Surrogate-model predictions

When Rh2P(100) grown on SrBr2(001) is calculated with ML-estimated r2SCAN+rVV10 (remark: this method failed a lab check: work of separation), the work per unit area to separate the interface into two free surfaces is 0.9 J/m2.

When Co2B(110) grown on PtSb(10-10) is calculated with ML-estimated r2SCAN+rVV10, the work per unit area to separate the interface into two free surfaces is 3.1 J/m2.